Machine-learning estimates, not calculations

Task: estimate the ML-HSE06 result for the nearest-neighbour pair of Mn at a site normally held by Ga and the O interstitial in wurtzite GaN (remark: shallow levels aren't counted).
Answer: thermodynamic charge transition level (+2/+1) from the valence band 0.24 eV

Task: estimate the estimated HSE06 result for a complex of Be in place of one Ce atom and O on the Ce site in ceria (CeO2) (Fm-3m) (remark: shallow levels aren't counted).
Answer: +1/0 level, VBM-referenced 1.2 eV

Q: What does ML-estimated HSE06 give for a complex of Te occupying one O site and substitutional Hf on the Y site at nearest-neighbour separation in cubic Y2O3 (Ia-3) (remark: shallow levels aren't counted)?
A: The 0/-1 thermodynamic level (from VBM) is 5.1 eV.

Task: estimate the surrogate HSE06 result for the N_O-O_i pair in β-Ga2O3 (remark: shallow levels aren't counted).
Answer: (+2/+1) level measured from the valence band maximum 1.83 eV

Q: What does surrogate HSE06 give for Sn occupying one Al site and As on the N sublattice side by side in 2H-AlN (remark: shallow levels aren't counted)?
A: The transition level above valence band (+2/+1) is 0.59 eV.

Task: estimate the ML-HSE06 result for substitutional Fe on the Al site adjacent to interstitial vanadium in corundum (Al2O3) (remark: shallow levels aren't counted).
Answer: transition level ε(+/0) measured from the VBM 4.41 eV

Task: estimate the ML-HSE06 result for a single Sc atom replacing C and one N atom in place of a host C atom side by side in diamond (remark: shallow levels aren't counted).
Answer: -1/-2 level relative to the VBM 5.15 eV

Q: What does ML-estimated HSE06 give for a complex of the V_Hf defect and La substituting for Zr at nearest-neighbour separation in HfZrO4 (Pc) (an ordered alloy) (remark: shallow levels aren't counted)?
A: The ε(+1/0) referenced to the valence band edge is 0.79 eV.

Q: What does ML-predicted HSE06 give for Ni on Al's site next to P on La's site in rhombohedral LaAlO3 (remark: shallow levels aren't counted)?
A: The E(-3/-4) − E_VBM is 5.13 eV.

Task: estimate the ML-predicted HSE06 result for Ta occupying one Zr site next to Na on the Zr sublattice in monoclinic ZrO2 (P21/c) (remark: shallow levels aren't counted).
Answer: -2/-3 charge-state transition energy above the VBM 5.17 eV

Q: What does surrogate HSE06 give for a complex of Li on the Ga site and substitutional S on the As sublattice in zinc-blende GaAs (F-43m) (remark: shallow levels aren't counted)?
A: The 0/-1 level relative to the VBM is 0.04 eV.

Task: estimate the ML-predicted HSE06 result for substitutional Al on the Si sublattice paired with Ga replacing a Ge atom in SiGe, ordered as zinc blende (the real alloy is random) (remark: shallow levels aren't counted).
Answer: transition level above valence band (-1/-2) 0.38 eV

Q: What does ML-estimated HSE06 give for the C_i defect with the Si monovacancy as its nearest neighbour in α-quartz SiO2 (P3221) (remark: shallow levels aren't counted)?
A: The -3/-4 level, VBM-referenced is 7.06 eV.

Task: estimate the surrogate HSE06 result for Hf at a site normally held by C and substitutional Sc on the Si site on neighbouring sites in 4H-SiC (P63mc) (remark: shallow levels aren't counted).
Answer: E(+3/+2) − E_VBM 0.23 eV

Q: What does ML-HSE06 give for the Lu_Hf-Fe_i pair in monoclinic HfO2 (P21/c) (remark: shallow levels aren't counted)?
A: The +1/0 ionization level above the VBM is 2.6 eV.

Q: What does ML-predicted HSE06 give for the I-on-Te substitution adjacent to a single Ti atom replacing Zn in zinc-blende ZnTe (remark: shallow levels aren't counted)?
A: The energy of the +1/0 transition above the valence band top is 1.79 eV.

Q: What does ML-predicted HSE06 give for aluminum in place of one molybdenum atom paired with carbon at a sulfur site in 2H-MoS2 (P63/mmc) (remark: shallow levels aren't counted)?
A: The thermodynamic charge transition level (-1/-2) from the valence band is 0.69 eV.

Q: What does ML-predicted HSE06 give for the C_O-Ga_Mg pair in rock-salt MgO (remark: shallow levels aren't counted)?
A: The +7/+5 charge-state transition energy above the VBM is 0.43 eV.

Q: What does ML-HSE06 give for B on Ga's site next to a vacancy of O in InGaZnO4 (P2/m) (an ordered alloy) (remark: shallow levels aren't counted)?
A: The transition level above valence band (+2/0) is 2.95 eV.

Q: What does ML-estimated HSE06 give for In at a Zn site next to Ti replacing a Zn atom in wurtzite ZnO (remark: shallow levels aren't counted)?
A: The +3/+2 charge-state transition energy above the VBM is 1.86 eV.

Q: What does estimated HSE06 give for the I_O-H_i pair in bixbyite In2O3 (remark: shallow levels aren't counted)?
A: The (+4/+2) level measured from the valence band maximum is 0.28 eV.

Q: What does surrogate HSE06 give for a complex of substitutional fluorine on the oxygen sublattice and zirconium at a lanthanum site in hexagonal La2O3 (P-3m1) (remark: shallow levels aren't counted)?
A: The +2/0 charge-state transition energy above the VBM is 4.69 eV.

Q: What does ML-estimated HSE06 give for Ca in place of one Zn atom next to substitutional Sn on the Zn sublattice in zinc-blende ZnSe (remark: shallow levels aren't counted)?
A: The transition level above valence band (+2/0) is 1.61 eV.

Q: What does estimated HSE06 give for B at a site normally held by Si next to a single Ga atom replacing N in β-Si3N4 (remark: shallow levels aren't counted)?
A: The transition level for -2/-3 relative to the VBM is 5.35 eV.

Q: What does ML-estimated HSE06 give for the first-neighbour pair formed by the La_Zn substitutional defect and substitutional Si on the Zn site in sphalerite (ZnS) (remark: shallow levels aren't counted)?
A: The E(+3/+1) − E_VBM is 1.95 eV.

Q: What does surrogate HSE06 give for a complex of substitutional Ag on the Si site and the Al-on-Hf substitution at nearest-neighbour separation in zircon-type HfSiO4 (remark: shallow levels aren't counted)?
A: The position of the +2/+1 level above the VBM is 0.06 eV.

Q: What does ML-predicted HSE06 give for an extra K atom between lattice sites paired with a single Mg atom replacing B at nearest-neighbour distance in h-BN (P63/mmc) (remark: shallow levels aren't counted)?
A: The energy of the +1/0 transition above the valence band top is 1.17 eV.

Task: estimate the estimated HSE06 result for the nearest-neighbour pair of S at a site normally held by Si and substitutional O on the Si site in silicon (remark: shallow levels aren't counted).
Answer: +1/0 ionization level above the VBM 0.8 eV

Task: estimate the ML-estimated HSE result for the complex formed by vanadium at an interstitial site and Al on the Si site in zircon (ZrSiO<sub>4</sub>) (remark: shallow levels aren't counted).
Answer: charge-state transition level (−1/−2) referenced to the VBM 6.16 eV

Task: estimate the estimated HSE06 result for a complex of Cl in place of one Te atom and W substituting for Cd in zinc-blende CdTe (remark: shallow levels aren't counted).
Answer: +2/+1 level relative to the VBM 0.54 eV

Task: estimate the surrogate HSE06 result for the La_Ge-Zn_Ge pair in quartz-type GeO2 (remark: shallow levels aren't counted).
Answer: transition level above valence band (-1/-2) 3.09 eV

Q: What does surrogate HSE06 give for a complex of Si at a site normally held by Ca and Te on the F sublattice at nearest-neighbour separation in cubic CaF2 (remark: shallow levels aren't counted)?
A: The +2/+1 thermodynamic level (from VBM) is 3.12 eV.